Output of a DFT surrogate for known or invented materials.

ML-r2SCAN+U gives V8Cr3Mo2O24F3 (P-1) a vibrational free energy (50 K) of 74.2 meV/atom. ML-r²SCAN gives TiRu3 (P6_3/mmc) a vibrational free energy (50 K) of 32.0 meV/atom. ML-r²SCAN predicts that HfZrZn3Co3 (Pmc2_1) has a vibrational free energy (50 K) of 29.8 meV/atom. ML-r²SCAN gives Ag2P2S6 (P2_1/m) a vibrational free energy (50 K) of 42.2 meV/atom. ML-r2SCAN+rVV10 gives ScSnSe3 (C2/m) a vibrational free energy (50 K) of 24.6 meV/atom. ML-r²SCAN gives LiTlGeO4 (Pnma) a vibrational free energy (50 K) of 62.9 meV/atom. ML-r²SCAN gives Si3TeS2 (P3m1) a vibrational free energy (50 K) of 39.4 meV/atom. ML-r²SCAN gives Ag2Y2TiS6 (P-31m) a vibrational free energy (50 K) of 32.3 meV/atom. ML-r2SCAN+U gives CaMnB2O6 (C2/c) a vibrational free energy (50 K) of 101.0 meV/atom. ML-r2SCAN+rVV10 gives CaLaAgTe2Se (Cmcm) a vibrational free energy (50 K) of 18.3 meV/atom. ML-r²SCAN gives HfTiGe (P4/nmm) a vibrational free energy (50 K) of 33.7 meV/atom. ML-r2SCAN+U predicts that TlMoCl6 (R-3) has a vibrational free energy (50 K) of 27.9 meV/atom. ML-r2SCAN+rVV10 gives Mg2CdSe3 (Cc) a vibrational free energy (50 K) of 30.7 meV/atom. ML-r²SCAN predicts that ordered Sr0.25Ba0.75O (Cm) has a vibrational free energy (50 K) of 32.8 meV/atom. ML-r²SCAN predicts that ordered Na0.5Li0.5F3 (C2) has a vibrational free energy (50 K) of 47.5 meV/atom. ML-r²SCAN predicts that CaMn2Al4Cr2S12 (Imma) has a vibrational free energy (50 K) of 45.5 meV/atom. ML-r²SCAN predicts that Ni2Zn2SbAsF2 (P4mm) has a vibrational free energy (50 K) of 31.7 meV/atom. ML-r2SCAN+rVV10 predicts that Rb5Au3O2 (Pbam) has a vibrational free energy (50 K) of 20.2 meV/atom. ML-r²SCAN predicts that Ca5(PO4)3I (P6_3/m) has a vibrational free energy (50 K) of 78.6 meV/atom. ML-r²SCAN predicts that Cu2ZnGeTeS3 (Cm) has a vibrational free energy (50 K) of 33.6 meV/atom. ML-r²SCAN predicts that Ni3SnAl2 (P4/mmm) has a vibrational free energy (50 K) of 37.2 meV/atom. ML-r2SCAN+U gives Ni(NO3)2 (Pmn2_1) a vibrational free energy (50 K) of 107.4 meV/atom. ML-r2SCAN+rVV10 gives BaGa2Te4 (Cccm) a vibrational free energy (50 K) of 19.3 meV/atom. ML-r2SCAN+rVV10 gives K3Ce3In3TeS8 (Fm-3m) a vibrational free energy (50 K) of 25.7 meV/atom. ML-r²SCAN gives ZnS2O7 (P-1) a vibrational free energy (50 K) of 96.5 meV/atom. ML-r2SCAN+U predicts that IrInWO6 (P42nm) has a vibrational free energy (50 K) of 70.6 meV/atom. ML-r²SCAN predicts that D8m W5Si3 has a vibrational free energy (50 K) of 40.5 meV/atom. ML-r2SCAN+rVV10 predicts that CuAu2NH2Br (P-1) has a vibrational free energy (50 K) of 114.0 meV/atom. ML-r²SCAN predicts that CoCO3 (Pnma) has a vibrational free energy (50 K) of 104.2 meV/atom. ML-r²SCAN predicts that Ca3O4 (P4_2/mbc) has a vibrational free energy (50 K) of 56.8 meV/atom. ML-r²SCAN predicts that Ca2Hf7O16 (R-3) has a vibrational free energy (50 K) of 65.3 meV/atom. ML-r²SCAN predicts that Sr2La8V2Bi4O25 (P2_1/c) has a vibrational free energy (50 K) of 53.2 meV/atom.